# Predictions of a model fitted to DFT (not simulated directly)

ML-r²SCAN shifted to the HSE06 gap run on MoLi2Cl6 (space group Pnnm) finished: birefringence (λ = 589 nm) = 0.235
ML-r²SCAN+rVV10 shifted to the HSE06 gap run on C8F12N2NiO4S (space group Pmc2_1) finished: birefringence (λ = 589 nm) = 0.171
ML-r²SCAN shifted to the HSE06 gap run on Na3PO3Se (space group P2_1/m) finished: birefringence (λ = 589 nm) = 0.147
ML-r²SCAN shifted to the HSE06 gap run on Hf3BN5 (space group R-3c) finished: birefringence (λ = 589 nm) = 0.134